Neural-network predictions for known or invented materials

With ML-r2SCAN+rVV10 shifted to the HSE06 gap, we obtain for CsK4RbLi6I12 in #156 a n$_{∞}$ of 1.8.